ML-r²SCAN predicts that Tb₈AlCoNi₇Sn₇ (space group Pm, monoclinic) has an imaginary permittivity ε″ at 633 nm of 17.1.